Au2Si3Bi (C2/m) by ML-r2SCAN => E_f 0.0 eV per atom
Pd(111) deposited on Ti-terminated Ti2SnC(0001) (211 MAX type) by ML-r2SCAN+rVV10 (remark: this method failed a lab check) => W_sep 5.6 J m⁻²
amorphous ZrHfLaTiOx (Zr:Hf:La:Ti = 28:26:25:21) by ML-r2SCAN (remark: a learned potential made the glass) => static relative permittivity εr 23
orthorhombic Mo2Ge3(0 1 1) surface (Immm) by ML-r2SCAN => surface formation energy 1.4 J m⁻²
monoclinic CuBPtS (Cc) by ML-r2SCAN => bulk elastic modulus 143 GPa
amorphous Cu44B22Ni16Zr18 by ML-r2SCAN (remark: a learned potential made the glass; the modulus is about 15% above a fully relaxed glass's) => modulus of elasticity 124 GPa
β-AlGaO3/β-Ga0.5Al1.5O3 heterojunction, strained to β-Al0.5Ga1.5O3 (010) by an ML model of a dielectric-dependent hybrid + spin-orbit coupling (remark: this method failed a lab check) => conduction band lineup (β-Al1.5Ga0.5O3 measured from β-AlGaO3) 0.4 eV
cubic Li4CrF7(1 0 0) surface (F-43m) by ML-r2SCAN+U => VBM depth below vacuum 6.5 eV
AgTaO3/SrZrO3 heterojunction, strained to GdScO3 (001) by an ML model of a dielectric-dependent hybrid + spin-orbit coupling (remark: this method failed a lab check) => valence band lineup (AgTaO3 measured from SrZrO3) 1.1 eV
monoclinic MgAl2CrTi2S8 (Cm) by ML-r2SCAN (remark: without LO-TO splitting) => top zone-centre optical mode 447 cm⁻¹
Nb5Co (Cmmm), (100) surface by ML-r2SCAN => electron work function 4.5 eV
monoclinic LaLu3ScIn4Fe3O2 (C2) by ML-r2SCAN => Drude plasma energy ħΩ_p 1.8 eV
RuAl(110)/1L-SnSe2 by ML-r2SCAN+rVV10 => unrelaxed interfacial cleavage energy 4.9 J m⁻²
Sr0.5Pb0.5Sn0.5Ti0.5O3/AgNbO3 heterojunction, strained to SrTiO3 (001) by an ML model of a dielectric-dependent hybrid + spin-orbit coupling (remark: this method failed a lab check) => conduction band lineup (AgNbO3 measured from Sr0.5Pb0.5Sn0.5Ti0.5O3) -1.6 eV
Zr(0001)/1L-BiOI by ML-r2SCAN+rVV10 with HSE06 band edges (remark: this method failed a lab check) => electron barrier height -0.7 eV
La2Ni8RhAl (Cmmm) by ML-r2SCAN => E_f -0.3 eV per atom